Within ML-r²SCAN, Ca12LaZn5 [Immm] is found to have a plasma frequency of 2.0 eV.

Within ML-r²SCAN, Ca2LaYMg14Al2 [Amm2] is found to have a plasma frequency of 3.0 eV.

Within ML-r²SCAN, Y4Al2V2Mo4W [F-43m] is found to have a plasma frequency of 2.3 eV.

OY4Zn2 [C2/m] was studied in ML-r²SCAN, where its plasma frequency equals 2.5 eV.